Estimated by a model fitted to DFT

[ML-predicted r2SCAN] GaSb in F-43m, boron diffusing interstitially, zinc-blende, charge state -1: migration barrier = 0.71 eV
[ML-estimated HSE06] wurtzite AlN, iron–magnesium defect pair (Fe_i–Mg_Al): binding energy (positive if they attract) (between neutral defects) = 3.68 eV
[ML-estimated HSE06] β-Si3N4 in P63/m, Na on Si's site next to Zn on Si's site: binding energy (positive if they attract) (Na_Si(+1) + Zn_Si(0) → Na_Si–Zn_Si(+1)) = 1.48 eV
[estimated HSE06] h-BN in P6_3/mmc, lanthanum–carbon defect pair (La_B–C_B): binding energy (positive if they attract) (C_B(0) + La_B(0) → C_B–La_B(0)) = 0.92 eV
[ML-HSE06] monoclinic ZrO2 in P21/c, Mn on Zr's site next to interstitial Na: binding energy (positive if they attract) (between neutral defects) = 3.79 eV
[ML-predicted HSE06] low quartz (SiO2), carbon–rhenium defect pair (C_i–Re_Si) (remark: shallow levels aren't counted): transition level above valence band (-1/-2) = 7.19 eV
[ML-HSE06] Ge-I, lithium–antimony defect pair (Li_i–Sb_Ge): binding energy (positive if they attract) (between neutral defects) = -0.08 eV
[surrogate HSE06] alpha-Al2O3 in R-3c, sodium–oxygen defect pair (Na_i–O_Al): binding energy (positive if they attract) (Fermi level at mid-gap) = 1.73 eV
[estimated HSE06] CaF2 in Fm-3m, Nb on Ca's site next to Zn on Ca's site: binding energy (positive if they attract) (Nb_Ca(0) + Zn_Ca(-2) → Nb_Ca–Zn_Ca(-2)) = 0.83 eV
[surrogate HSE06] 3C-SiC, vacancy–arsenic defect pair (V_C–As_Si): binding energy (positive if they attract) (As_Si(+1) + v_C(+1) → As_Si–v_C(+2)) = 0.58 eV
[ML-HSE06] monoclinic HfO2 in P21/c, Lu on Hf's site next to Si on O's site: binding energy (positive if they attract) (between neutral defects) = 2.98 eV
[ML-predicted HSE06] bixbyite Sc2O3, carbon–arsenic defect pair (C_O–As_O) (remark: shallow levels aren't counted): transition level above valence band (-1/-3) = 4.45 eV
[estimated HSE06] wurtzite GaN in P6_3mc, tungsten–indium defect pair (W_Ga–In_Ga): binding energy (positive if they attract) (In_Ga(0) + W_Ga(+2) → In_Ga–W_Ga(+2)) = 0.05 eV
[ML-estimated HSE06] tetragonal SrTiO3, tin–niobium defect pair (Sn_Sr–Nb_Ti) (remark: shallow levels aren't counted): transition level above valence band (+3/+1) = 2.6 eV
[ML-predicted HSE06] α-quartz GeO2 in P3121, Hf on Ge's site next to interstitial vanadium (V, which isn't a vacancy): binding energy (positive if they attract) (Fermi level at the host's own trapped hole's level) = 0.1 eV
[estimated HSE06] monoclinic Ga2O3, manganese–chlorine defect pair (Mn_i–Cl_O): binding energy (positive if they attract) (Cl_O(+1) + Mn_i(+1) → Cl_O–Mn_i(+2)) = -0.52 eV
[ML-HSE06] cubic InP in F-43m, hydrogen–fluorine defect pair (H_i–F_P): binding energy (positive if they attract) (F_P(0) + H_i(+1) → F_P–H_i(+1)) = 1.59 eV
[estimated HSE06] HfZrO4 in Pc, In on Hf's site next to a vacancy of Hf, an ordered alloy: binding energy (positive if they attract) (In_Hf(-1) + v_Hf(-2) → In_Hf–v_Hf(-3)) = 0.08 eV
[ML-r2SCAN] In2O3 in Ia-3, molybdenum diffusing interstitially, bixbyite, charge state +6: migration barrier = 1.79 eV
[estimated HSE06] Si2N2O in Cmc2_1, hydrogen–chlorine defect pair (H_i–Cl_N): binding energy (positive if they attract) (Cl_N(+2) + H_i(+1) → Cl_N–H_i(+3)) = -1.06 eV
[ML-estimated HSE06] wurtzite ZnO in P6_3mc, manganese–hydrogen defect pair (Mn_i–H_i) (remark: shallow levels aren't counted): transition level above valence band (+2/+1) = 1.62 eV
[ML-HSE06] cubic CdTe, fluorine–fluorine defect pair (F_Te–F_Te): binding energy (positive if they attract) (F_Te(+1) + F_Te(+1) → F_Te–F_Te(+2)) = 0.23 eV
[ML-HSE06] InGaZnO4 in P2/m, Nb on In's site next to W on Zn's site, an ordered alloy (remark: shallow levels aren't counted): transition level above valence band (+4/+3) = 2.23 eV
[ML-estimated HSE06] A-type La2O3, strontium–fluorine defect pair (Sr_La–F_O): binding energy (positive if they attract) (between neutral defects) = 4.8 eV